Machine-learning estimates, not calculations

Within ML-r²SCAN+rVV10, Pd<sub>2</sub>B(101) (Pnnm)/K<sub>3</sub>As(10-10) (P6<sub>3</sub>/mmc) (remark: this method failed a lab check: work of separation) is found to have a work of separation per unit area of 1.2 J/m^2.
Within ML-r²SCAN+rVV10, P42/mnm V8N(110) on P-6m2 ZrTe(10-10) is found to have a work of separation per unit area of 1.9 J/m^2.
Within ML-r²SCAN+rVV10, Ca<sub>3</sub>SiO(100) (Pnma)/Cu<sub>3</sub>VS<sub>4</sub>(110) (P-43m) is found to have a work of separation per unit area of 1.7 J/m^2.
K<sub>2</sub>Se<sub>3</sub>(110) (Cmc2<sub>1</sub>)/GeSb<sub>2</sub>Te<sub>4</sub>(0001) (R-3m) was studied in ML-r²SCAN+rVV10, where its work of separation per unit area equals 0.2 J/m^2.